Compound, Space group, Method, ε_2 at 2 eV excluding the intraband (Drude) term
Ca3Zr3Pt2Au4, Pmmm, ML-r2SCAN, 12.3
Sr2Rh4AuSb3, P-4m2, ML-r2SCAN, 14.0
Y6CuSe3S2, C2/m, ML-r2SCAN, 6.7
Ba2TlBi2, Immm, ML-r2SCAN, 14.3
Ta3V2W3, Immm, ML-r2SCAN, 22.6
PtPd3As8, R-3, ML-r2SCAN, 31.6
Zr5Ru7O17, Pmmm, ML-r2SCAN+U, 5.17
LaIn3Pt4, R-3m, ML-r2SCAN+rVV10, 14.2